- (1 1 0) Mg$_2$Co$_3$Si$_3$Ni$_8$ surface in #42: ML-r²SCAN surface formation energy 1.99 J/m2
- (1 0 $\bar{1}$) LaPt surface in #6: ML-r²SCAN surface formation energy 0.93 J/m2
- (0 1 1) Cs$_6$SF$_4$ surface in #63: ML-r2SCAN+rVV10 surface formation energy 0.28 J/m2
- (10$\bar{1}$1) K$_3$Bi$_2$Br$_9$ surface in #164: ML-r2SCAN+rVV10 surface formation energy 0.18 J/m2